Machine-learning estimates, not calculations

Q: What does surrogate r2SCAN+rVV10 give for P-421c Pd4S(100) on I4/mmm In(101)?
A: The interface separation energy is 2.94 J m⁻².

Task: estimate the surrogate r2SCAN+rVV10 result for fcc Al(110)/orthorhombic PtGe2(110).
Answer: interface separation energy 1.84 J m⁻²

Task: estimate the surrogate r2SCAN+rVV10 result for Ni(111)/RhSi(001) (FeSi type) (remark: this method has passed no lab check, and failed one on pairs that react).
Answer: work of interfacial separation per unit area 3.64 J m⁻²

Task: estimate the surrogate r2SCAN+rVV10 result for rhombohedral ZnTiO3(10-14)/tetragonal Sr3Ti2O7(001).
Answer: interface separation energy 1.12 J m⁻²

Q: What does surrogate r2SCAN+rVV10 give for orthorhombic YGe3(010)/monoclinic Gd3BiO3(100) (remark: this method failed a lab check: work of separation)?
A: The interface separation energy is 1.88 J m⁻².

Q: What does surrogate r2SCAN+rVV10 give for CrB-type NiB(110)/cubic GaAs(100) (remark: this method failed a lab check: work of separation)?
A: The interface separation energy is 1.99 J m⁻².

Task: estimate the surrogate r2SCAN+rVV10 result for rhombohedral LaCuO3(11-20)/rhombohedral RbYS2(10-11) (remark: this method failed a lab check: work of separation).
Answer: interface separation energy 0.6 J m⁻²

Q: What does surrogate r2SCAN+rVV10 give for cubic ZrRu(100)/layered antiperovskite Na4OI2(001) (remark: this method failed a lab check: work of separation)?
A: The interface separation energy is 0.99 J m⁻².

Task: estimate the surrogate r2SCAN+rVV10 result for tetragonal Hf3Ge2(110)/AlB2-type YSi2(11-20).
Answer: interface separation energy 2.58 J m⁻²

Task: estimate the surrogate r2SCAN+rVV10 result for cubic Nb3Al2C(100)/tetragonal CoPt(001).
Answer: interface separation energy 4.37 J m⁻²

Q: What does surrogate r2SCAN+rVV10 give for orthorhombic Pd3S(001)/MoSi2-type TaNi2(112)?
A: The interface separation energy is 4.45 J m⁻².

Task: estimate the surrogate r2SCAN+rVV10 result for Im-3m Fe(110) on I4/mcm W2B(211).
Answer: interface separation energy 5.57 J m⁻²

Task: estimate the surrogate r2SCAN+rVV10 result for cubic YbHg(110)/tetragonal HfH2(101).
Answer: interface separation energy 1.85 J m⁻²

Q: What does surrogate r2SCAN+rVV10 give for P4/mmm MnIr(110) on P42/mnm Ti2N(210)?
A: The interface separation energy is 4.19 J m⁻².

Q: What does surrogate r2SCAN+rVV10 give for fcc Pt(100)/tetragonal BaMoO4(101) (remark: this method failed a lab check: work of separation)?
A: The interface separation energy is 0.7 J m⁻².

Q: What does surrogate r2SCAN+rVV10 give for Pm-3n V3Sb(100) on I41md TaAs(001)?
A: The interface separation energy is 5.13 J m⁻².